compound & symmetry & case & functional & remark & result \\
\hline
I4$_{1}$/a CaMoO$_{4}$ (001)/P4$_{2}$/nmc HfO$_{2}$ (001) stack & - & - & ML-r²SCAN+rVV10 & this method failed a lab check & ideal work of separation 1.9 J m⁻² \\
rhombohedral Cs$_{3}$In$_{2}$Cl$_{9}$ & R$\bar{3}$c & (11$\bar{2}$0) surface plane, from the bulk band edges & ML-HSE06 & - & VBM depth below vacuum 7.3 eV \\
orthorhombic Ni$_{5}$Zn$_{2}$GaB$_{2}$ & Cmmm & - & ML-r²SCAN & - & formation energy per atom -0.3 eV per atom \\
orthorhombic KGa(PO$_{4}$)F & Pna2$_{1}$ & - & ML-r²SCAN & - & ε(0) 7 \\
Zn(0001) on Ta2O5(100) (B-type pentoxide structure) & - & - & ML-r²SCAN+rVV10 with HSE06 band edges & - & n-type barrier height 0.4 eV \\
RbLuO2 & R-3m & (10-14) surface & an ML model of the study of adsorption in HSE06 (starting from r²SCAN's structures) & - & OH adsorption energy (HSE06) 1.2 eV \\
Cu2WO4 & P-1 & Nb on W's site & ML-HSE06 & further charges may be stable & (0/-1) level relative to the valence band maximum 0.7 eV \\
amorphous As$_{37}$S$_{7}$Se$_{56}$ & - & - & ML-r²SCAN+rVV10 & a learned potential made the glass & energy of formation from the elements 0.0 eV per atom \\
amorphous Y0.6Ge0.4O1.7 on InP & - & - & ML-r²SCAN with hybrid band edges & a learned potential made the glass; this method failed a lab check & electron barrier height 2.1 eV \\
Fm$\bar{3}$m LiH (100)/Pnma Sb$_{2}$Se$_{3}$ (101) stack & - & - & ML-r²SCAN+rVV10 & this method failed a lab check & ideal work of separation 0.2 J m⁻² \\
amorphous TaSiLaO$_{x}$N$_{y}$ (Ta:Si:La = 48:32:20, O:N = 71:29) & - & - & ML-r²SCAN & a learned potential made the glass & form. energy -2.5 eV per atom \\
single-layer GaS/Pb (110) & - & - & ML-r²SCAN+rVV10 & - & unrelaxed work of adhesion 0.3 J m⁻² \\
tetragonal V$_{3}$Be$_{2}$ & P4/mbm & (201) surface plane & ML-r²SCAN & - & WF 4.5 eV \\
hexagonal Nd$_{3}$FeInS$_{7}$ & P6$_{3}$ & - & ML-r²SCAN & - & m$_{e}$* 6 m_e \\
cubic HgGe$_{3}$S$_{4}$ & P$\bar{4}$3m & - & ML-r²SCAN & - & clamped-ion permittivity ε$_{∞}$ computed with the r2SCAN functional 9 \\
rhombohedral Ba$_{3}$AlRhO$_{6}$ & R$\bar{3}$c & at a temperature of 300 K & ML-r²SCAN & - & lattice thermal conductivity κ$_{l}$ in the absence of isotopic disorder 5 W/(m K) \\